Values estimated by a neural network for materials that may not exist (not first-principles results)

formula  space group  theory  bulk modulus B0 [GPa]
Ag1 B1 Se2  C2/c  ML-r²SCAN+rVV10  39.3
Be1 Ge2 P2  I-4m2  ML-r²SCAN  85